# Approximate values from a learned model (not simulated directly)

[ML-r²SCAN+rVV10 with HSE06 band edges] 1L-PbI2/platinum(110) (remark: this method failed a lab check): n-type Schottky barrier height = 0.70 eV
[ML-r²SCAN+rVV10 with HSE06 band edges] 1L-WSi2N4/gold(100) (remark: this method failed a lab check): n-type Schottky barrier height = 1.48 eV
[ML-r²SCAN+rVV10 with HSE06 band edges] 1L-WSi2N4/copper(100) (remark: this method failed a lab check): n-type Schottky barrier height = 0.69 eV
[ML-r²SCAN+rVV10 with HSE06 band edges] 1L-Sb2Te3/nickel(111) (remark: this method failed a lab check): n-type Schottky barrier height = -0.26 eV
[ML-r²SCAN+rVV10 with HSE06 band edges] 1L-GaTe/lead(100) (remark: this method failed a lab check): n-type Schottky barrier height = 0.49 eV
[ML-r²SCAN+rVV10 with HSE06 band edges] monolayer MoSi2N4 on Pt3Sn(111) (remark: this method failed a lab check): n-type Schottky barrier height = 0.95 eV
[ML-r²SCAN+rVV10 with HSE06 band edges] 1L-PtS2/Ta2Se (remark: this method failed a lab check): n-type Schottky barrier height = 0.45 eV
[ML-r²SCAN+rVV10 with HSE06 band edges] 1L-α-In2Se3 (octahedral indium down)/vanadium ditelluride (remark: this method failed a lab check): n-type Schottky barrier height = -0.16 eV
[ML-r²SCAN+rVV10 with HSE06 band edges] 1L-WSe2/CuZn(110) (remark: this method failed a lab check): n-type Schottky barrier height = 0.66 eV
[ML-r²SCAN+rVV10 with HSE06 band edges] 1L-GeS/iridium(100) (remark: this method failed a lab check): n-type Schottky barrier height = 0.86 eV
[ML-r²SCAN+rVV10 with HSE06 band edges] 1L-ZrS2/rhodium(111) (remark: this method failed a lab check): n-type Schottky barrier height = 0.64 eV
[ML-r²SCAN+rVV10 with HSE06 band edges] 1L-GeSe/rhodium(111) (remark: this method failed a lab check): n-type Schottky barrier height = 0.79 eV
[ML-r²SCAN+rVV10 with HSE06 band edges] 1L-phosphorene/nickel monoaluminide (110) (remark: this method failed a lab check): n-type Schottky barrier height = 0.46 eV
[ML-r²SCAN+rVV10 with HSE06 band edges] 1L-ZrNCl/Nb2CS2 (remark: this method failed a lab check): n-type Schottky barrier height = 1.11 eV
[ML-r²SCAN+rVV10 with HSE06 band edges] 1L-GeSe/nickel(111) (remark: this method failed a lab check): n-type Schottky barrier height = 0.88 eV
[ML-r²SCAN+rVV10 with HSE06 band edges] 1L-MoSSe (S side down)/lead(100) (remark: this method failed a lab check): n-type Schottky barrier height = 0.27 eV